Machine-learning estimates, not calculations

ML-estimated r2SCAN+rVV10 run on MgSe(100) deposited on SiGe(110) finished: work of separation = 0.71 J/m²
ML-estimated r2SCAN+rVV10 run on ScCl3(0001) deposited on PbSe(110) finished: work of separation = 0.22 J/m²
ML-estimated r2SCAN+rVV10 run on TaN(10-10) [P-62m] deposited on MnPS3(001) (remark: this method failed a lab check: work of separation) finished: work of separation = 1.83 J/m²
ML-estimated r2SCAN+rVV10 run on PaIr3(110) deposited on CaZrO3(001) (remark: this method failed a lab check: work of separation) finished: work of separation = 2.4 J/m²
ML-estimated r2SCAN+rVV10 run on Fd-3m ScNi2(110) on I4/mmm ZrH2(101) finished: work of separation = 2.94 J/m²
ML-estimated r2SCAN+rVV10 run on Ni(111) on Mo2C(110) (ζ-Fe2N structure) (remark: this method has passed no lab check, and failed one on pairs that react) finished: work of separation = 3.94 J/m²
ML-estimated r2SCAN+rVV10 run on DyH2(111) deposited on KLaTe2(11-20) (remark: this method failed a lab check: work of separation) finished: work of separation = 0.75 J/m²
ML-estimated r2SCAN+rVV10 run on Fm-3m ScSb(100) on Fm-3m KBr(100) (remark: this method failed a lab check: work of separation) finished: work of separation = 0.24 J/m²
ML-estimated r2SCAN+rVV10 run on Zn(0001) deposited on Sc2O2S(0001) (remark: this method failed a lab check: work of separation) finished: work of separation = 0.4 J/m²
ML-estimated r2SCAN+rVV10 run on lithiophosphate-structured Li3PO4(110) covered by In(101) (remark: this method failed a lab check: a work of adhesion's change between two substrates) finished: work of separation = 0.33 J/m²
ML-estimated r2SCAN+rVV10 run on Hf5Te4(110) deposited on Sr3V2O8(01-12) (remark: this method failed a lab check: work of separation) finished: work of separation = 1.07 J/m²
ML-estimated r2SCAN+rVV10 run on Nb2GaC(0001) deposited on hexagonal Co(10-10) finished: work of separation = 4.65 J/m²
ML-estimated r2SCAN+rVV10 run on Cu3Ge(001) deposited on BiI3(01-12) (remark: this method failed a lab check: work of separation) finished: work of separation = 0.76 J/m²
ML-estimated r2SCAN+rVV10 run on MnO2(100) deposited on Cu2O(110) finished: work of separation = 1.47 J/m²
ML-estimated r2SCAN+rVV10 run on ZrN(100) deposited on HoRh(110) finished: work of separation = 2.34 J/m²
ML-estimated r2SCAN+rVV10 run on VH2(110) deposited on NbAs(001) finished: work of separation = 3.59 J/m²
ML-estimated r2SCAN+rVV10 run on MgCu2(111) deposited on GdNbO4(110) (remark: this method failed a lab check: work of separation) finished: work of separation = 1.81 J/m²
ML-estimated r2SCAN+rVV10 run on Ba3P2O8(0001) deposited on AgCoO2(0001) finished: work of separation = 1.1 J/m²
ML-estimated r2SCAN+rVV10 run on scheelite-structured HfGeO4(001) covered by Pd(111) (remark: this method failed a lab check: a work of adhesion's change between two substrates) finished: work of separation = 1.08 J/m²
ML-estimated r2SCAN+rVV10 run on V3Si(100) deposited on Na(100) finished: work of separation = 1.31 J/m²
ML-estimated r2SCAN+rVV10 run on P63/mmc Mg(10-10) on R-3m GaGeTe(0001) (remark: this method failed a lab check: work of separation) finished: work of separation = 0.35 J/m²
ML-estimated r2SCAN+rVV10 run on HfIr3(100) deposited on CuGaO2(01-12) (remark: this method failed a lab check: work of separation) finished: work of separation = 2.32 J/m²
ML-estimated r2SCAN+rVV10 run on Co2B(110) deposited on Y3Ge5(010) finished: work of separation = 3.32 J/m²
ML-estimated r2SCAN+rVV10 run on CaMg2As2(0001) deposited on cubic ZnS(111)A finished: work of separation = 0.72 J/m²